Estimated by a model fitted to DFT

estimated r²SCAN+rVV10 predicts that NbIr(101) grown on SrPd₅(101̄0) has a work of separation W_sep of 4.04 J m⁻². estimated r²SCAN+rVV10 predicts that Mg-ended KMgF₃(001) with a Ca(001) overlayer (remark: this method failed a lab check: a work of adhesion's change between two substrates) has a work of separation W_sep of 0.42 J m⁻². estimated r²SCAN+rVV10 gives ThNi₂(0001) grown on NiAs(101̄1) a work of separation W_sep of 3.41 J m⁻². estimated r²SCAN+rVV10 gives TiSi₂(010) [Fddd] grown on HoRh(110) a work of separation W_sep of 3.04 J m⁻².